Estimates for ideal, clean interfaces

estimated r2SCAN+rVV10 predicts that K2SiF6 (110) on SrZnF4 (001) has a separation work of 0.55 J/m^2. estimated r2SCAN+rVV10 predicts that IrO2 (100) on CdTe (110) (remark: this method failed a lab check: work of separation) has a separation work of 1.2 J/m^2. estimated r2SCAN+rVV10 gives Co2MnSi (111) on BaAu2P4 (011) (remark: this method failed a lab check: work of separation) a separation work of 2.61 J/m^2. estimated r2SCAN+rVV10 gives Pnma SnSe(100) on P63/mmc YSF(0001) a separation work of 0.37 J/m^2. estimated r2SCAN+rVV10 predicts that P4/mbm YB4(110) on P63/mmc Mg(10-10) has a separation work of 2.32 J/m^2. estimated r2SCAN+rVV10 predicts that FePd (001) on BiOCl (001) (remark: this method failed a lab check: work of separation) has a separation work of 1.08 J/m^2. estimated r2SCAN+rVV10 predicts that GaAs (110) on BaSnO3 (100) has a separation work of 1.03 J/m^2. estimated r2SCAN+rVV10 predicts that Hf2S (0001) on CrB (111) has a separation work of 4.61 J/m^2. estimated r2SCAN+rVV10 predicts that Pt2B (10-10) on BaAg5 (0001) has a separation work of 2.52 J/m^2. estimated r2SCAN+rVV10 gives CoGa3 (111) on ZrNi3 (0001) a separation work of 3.28 J/m^2. estimated r2SCAN+rVV10 gives Fm-3m K2O(111) on C2/m Y2Si2O7(110) a separation work of 0.76 J/m^2. estimated r2SCAN+rVV10 gives BaAg5 (0001) on YbHg (111) a separation work of 1.74 J/m^2. estimated r2SCAN+rVV10 gives BaS (100) on GeSe (100) a separation work of 0.49 J/m^2. estimated r2SCAN+rVV10 predicts that MoGe2 (001) on AlAs (110) (remark: this method failed a lab check: work of separation) has a separation work of 1.69 J/m^2. estimated r2SCAN+rVV10 predicts that Pnma CaZrO3(001) on P4/nmm BiOI(001) has a separation work of 0.37 J/m^2. estimated r2SCAN+rVV10 gives I41/amd Sn(100) on I41md NbAs(101) a separation work of 1.79 J/m^2. estimated r2SCAN+rVV10 gives NiB (111) on GeSe (100) (remark: this method failed a lab check: work of separation) a separation work of 0.65 J/m^2. estimated r2SCAN+rVV10 gives Mg (0001) on top of HfSi (210) (remark: this method has passed no lab check, and failed one on pairs that react) an ideal work of separation (W_sep) of 1.98 J/m^2. estimated r2SCAN+rVV10 gives Bi (01-15) on Ge (111) (remark: this method failed a lab check: work of separation) a separation work of 1.19 J/m^2. estimated r2SCAN+rVV10 gives Ni3Sn4 (001) on PdTe (0001) a separation work of 2.13 J/m^2. estimated r2SCAN+rVV10 gives MnGa (001) on Zr3Si (100) a separation work of 3.51 J/m^2. estimated r2SCAN+rVV10 predicts that Al (110) on AlF3 (01-12) (remark: this method failed a lab check: work of separation) has a separation work of 0.42 J/m^2. estimated r2SCAN+rVV10 gives AlInAs2 (112) [zincblende (110)] on AgGaS2 (101) a separation work of 0.93 J/m^2. estimated r2SCAN+rVV10 gives Pm-3m NdZn(100) on P63/mmc MnAs(10-10) a separation work of 2.43 J/m^2.